Rough figures, taken from calculations and perturbed at random

{"formula": "α-quartz SiO2", "sg": "P3_221", "case": "H-vacancy pair (H_i–V_Si)", "xc": "approximate HSE06", "remark": "v_Si–H_i(-1) may not be converged", "binding energy Eb (Fermi level in the middle of the gap, positive means attraction) [eV]": 3.72}
{"formula": "wurtzite AlN", "case": "Ti-Li pair (TiAl–LiAl)", "xc": "approximate HSE06", "binding energy Eb ((Li_Al–Ti_Al) (q = 0) from Li_Al (q = -1) + Ti_Al (q = +1), positive means attraction) [eV]": 0.69}